## Mg5RhGe4 (P4/mmm)
ML-r2SCAN results
K: 69 GPa

## Ti8Rh3Pd (P4/mmm)
ML-r2SCAN results
C12: 104 GPa

## KDyS2 (R-3m), Ba incorporated on the K sublattice
ML-HSE06 results
remark: further charges may be stable; 4f levels left out
donor ionization energy (+/0): 0.07 eV

## Mn7Ga2Fe21B29 (P422)
ML-r2SCAN results
maximum magnetic moment on an individual atom: 2.64 μB

## Ba2Zn3GaGe4 (P-4m2)
ML-r2SCAN results
fraction of incident sunlight absorbed by an opaque specimen: 42.7 %

## I4/mcm Ta5Ge3(101) on I4/mmm NbGa3(001)
ML-r2SCAN+rVV10 results
contact potential difference (CPD): -0.39 eV

## Gd4AuO7 (C2/m)
ML-r2SCAN results
imaginary dielectric function ε2(633 nm): 0.9

## LaGa4Al3 (P4/mmm)
ML-r2SCAN results
L* (CIELAB colour): 85.9